A fitted model's guesses for real and hypothetical materials (not first-principles results):

## BaNbAs (P4/nmm, tetragonal)
ML-r2SCAN+rVV10 results
ΔHf: -0.85 eV atom⁻¹

## Mo₃Ga/BeTe(001)
ML-DFT (r2SCAN) results
γ_int: 1.70 J/m^2

## Ni(OH)F(11-1) slab (P2₁/c, monoclinic), from the bulk band edges
ML-r2SCAN+rVV10 results
ionization potential: 5.99 eV

## In₄SnS₇ (Pc, monoclinic), S_Sn defect
ML-r2SCAN+rVV10 with HSE06 band edges results
remark: further charges may be stable
(1+/0) charge transition level above the VBM: 0.50 eV